Machine-learning estimates for known or invented materials

Compound	Symmetry	Method	Absorption cross section per particle volume (C_abs/V) for a small sphere immersed in water, 400 to 700 nm [μm²/μm³]
tetragonal WAl4Pt4	I4/mmm	ML-r2SCAN	14
La6Ge3TeSe2	C2/m	ML-r2SCAN+rVV10	13